Predictions of a model fitted to DFT for materials that may not exist (not simulated directly):

With ML-r²SCAN, we obtain for LaGa$_3$Co$_5$Hg$_2$ (R-3m, no. 166) a plasma frequency ω$_p$ of 3.14 eV.
Calculations on Au$_3$ZnGe$_2$ (Aem2, no. 39) with ML-r²SCAN yield a plasma frequency ω$_p$ of 5.52 eV.
Calculations on C10H4AgN2S8 (Pnnm) with ML-r²SCAN+rVV10 yield a plasma frequency ω$_p$ of 0.90 eV.
With ML-r²SCAN, we obtain for Mg$_2$Ti$_9$Ga$_{16}$Cu$_4$ (P-4m2, no. 115) a plasma frequency ω$_p$ of 2.72 eV.
With ML-r²SCAN, we obtain for Pd$_4$InAl$_3$ (R3, no. 146) a plasma frequency ω$_p$ of 4.57 eV.
With ML-r²SCAN, we obtain for AgCoSe2 (R-3m) a plasma frequency ω$_p$ of 0.73 eV.
With ML-r²SCAN+rVV10, we obtain for Ba$_3$Sr$_3$Zn$_2$NiTe$_2$ (Amm2, no. 38) a plasma frequency ω$_p$ of 1.68 eV.
Calculations on TiRu4Ga5 (Cmmm) with ML-r²SCAN yield a r2SCAN plasma frequency of 3.92 eV.
With ML-r²SCAN, from the Fermi surface, we obtain for Hf$_5$Zn$_4$GaAu$_3$ (I-42m, no. 121) a mean plasma frequency of 2.32 eV.
With ML-r²SCAN, we obtain for Ba3Mg7Nb4 (C2/m) a plasma frequency ω$_p$ of 2.09 eV.
Calculations on Au4In3 (I4/mmm) with ML-r²SCAN yield a plasma frequency ω$_p$ of 6.96 eV.
Calculations on Co$_2$Be$_6$B (P-62m, no. 189) with ML-r²SCAN yield a plasma frequency ω$_p$ of 4.26 eV.